Estimated by a model fitted to DFT

Q: What does surrogate HSE give for La on Ga's site next to Si on Ga's site in zinc-blende GaAs [F-43m]?
A: The E$_{bind}$ (positive means attraction) for neutral pair from neutral constituents is 0.13 eV.

Task: estimate the surrogate HSE result for the La–O complex (La$_{\mathrm{Si}}$–O$_{\mathrm{i}}$) in Si-I.
Answer: E$_{bind}$ (positive means attraction) for La$_{\mathrm{Si}}^{+}$ + O$_{\mathrm{i}}^{0}$ ⇌ (La$_{\mathrm{Si}}$–O$_{\mathrm{i}}$)$^{+}$ 1.03 eV

Q: What does estimated HSE give for the As–Ba complex (As$_{\mathrm{O}}$–Ba$_{\mathrm{Zr}}$) in monoclinic ZrO$_2$?
A: The E$_{bind}$ (positive means attraction) for As$_{\mathrm{O}}^{-}$ + Ba$_{\mathrm{Zr}}^{2-}$ ⇌ (As$_{\mathrm{O}}$–Ba$_{\mathrm{Zr}}$)$^{3-}$ is -0.13 eV.

Task: estimate the estimated HSE result for the Li–P complex (Li$_{\mathrm{Ga}}$–P$_{\mathrm{O}}$) in monoclinic Ga$_2$O$_3$.
Answer: E$_{bind}$ (positive means attraction) for Li$_{\mathrm{Ga}}^{0}$ + P$_{\mathrm{O}}^{3+}$ ⇌ (Li$_{\mathrm{Ga}}$–P$_{\mathrm{O}}$)$^{3+}$ 5.9 eV

Q: What does ML-estimated HSE give for the Mg–P complex (Mg$_{\mathrm{C}}$–P$_{\mathrm{Si}}$) in 4H-SiC?
A: The E$_{bind}$ (positive means attraction) for Mg$_{\mathrm{C}}^{-}$ + P$_{\mathrm{Si}}^{+}$ ⇌ (Mg$_{\mathrm{C}}$–P$_{\mathrm{Si}}$)$^{0}$ is 1.67 eV.

Q: What does ML-HSE give for the Te–vacancy complex (Te$_{\mathrm{O}}$–V$_{\mathrm{O}}$) in rutile (TiO$_2$)?
A: The E$_{bind}$ (positive means attraction) for neutral pair from neutral constituents is 0.44 eV.

Task: estimate the surrogate HSE result for the vacancy–Cl complex (V$_{\mathrm{O}}$–Cl$_{\mathrm{i}}$) in rutile GeO$_2$ [P4$_2$/mnm, no. 136].
Answer: E$_{bind}$ (positive means attraction) for V$_{\mathrm{O}}^{0}$ + Cl$_{\mathrm{i}}^{+}$ ⇌ (V$_{\mathrm{O}}$–Cl$_{\mathrm{i}}$)$^{+}$ 2.1 eV

Q: What does ML-HSE give for Si on Hf's site next to interstitial Mn in HfO2 [Pca21]?
A: The E$_{bind}$ (positive means attraction) for Si$_{\mathrm{Hf}}^{0}$ + Mn$_{\mathrm{i}}^{2+}$ ⇌ (Si$_{\mathrm{Hf}}$–Mn$_{\mathrm{i}}$)$^{2+}$ is 1.49 eV.

Task: estimate the ML-HSE result for the K–W complex (K$_{\mathrm{Ga}}$–W$_{\mathrm{Ga}}$) in α-GaN.
Answer: E$_{bind}$ (positive means attraction) for K$_{\mathrm{Ga}}^{2-}$ + W$_{\mathrm{Ga}}^{+}$ ⇌ (K$_{\mathrm{Ga}}$–W$_{\mathrm{Ga}}$)$^{-}$ 1.17 eV

Q: What does estimated HSE give for the Cu–Mo complex (Cu$_{\mathrm{Zn}}$–Mo$_{\mathrm{Zn}}$) in wurtzite ZnO?
A: The E$_{bind}$ (positive means attraction) for Cu$_{\mathrm{Zn}}^{0}$ + Mo$_{\mathrm{Zn}}^{+}$ ⇌ (Cu$_{\mathrm{Zn}}$–Mo$_{\mathrm{Zn}}$)$^{+}$ is 0.39 eV.

Q: What does surrogate HSE give for the N–Cu complex (N$_{\mathrm{O}}$–Cu$_{\mathrm{i}}$) in low quartz (SiO$_2$)?
A: The E$_{bind}$ (positive means attraction) for neutral pair from neutral constituents is 4.74 eV.

Task: estimate the ML-estimated HSE result for interstitial Be next to interstitial Mn in β-Si3N4 [P63/m].
Answer: E$_{bind}$ (positive means attraction) for Be$_{\mathrm{i}}^{0}$ + Mn$_{\mathrm{i}}^{-}$ ⇌ (Be$_{\mathrm{i}}$–Mn$_{\mathrm{i}}$)$^{-}$ 1.22 eV

Task: estimate the ML-predicted HSE result for In on Al's site next to interstitial O in wurtzite AlN [P63mc].
Answer: E$_{bind}$ (positive means attraction) for In$_{\mathrm{Al}}^{0}$ + O$_{\mathrm{i}}^{0}$ ⇌ (In$_{\mathrm{Al}}$–O$_{\mathrm{i}}$)$^{0}$ -0.04 eV

Task: estimate the estimated HSE result for Ga on Hf's site next to Sb on Zr's site in HfZrO4 [Pc] (an ordered alloy).
Answer: E$_{bind}$ (positive means attraction) for E$_F$ at the CBM -0.28 eV

Task: estimate the estimated HSE result for B on C's site next to Si on C's site in C [Fd-3m].
Answer: E$_{bind}$ (positive means attraction) for neutral pair from neutral constituents 0.29 eV

Task: estimate the estimated HSE result for the As–Ca complex (As$_{\mathrm{O}}$–Ca$_{\mathrm{Al}}$) in sapphire (Al$_2$O$_3$).
Answer: E$_{bind}$ (positive means attraction) for As$_{\mathrm{O}}^{3+}$ + Ca$_{\mathrm{Al}}^{-}$ ⇌ (As$_{\mathrm{O}}$–Ca$_{\mathrm{Al}}$)$^{2+}$ 2.61 eV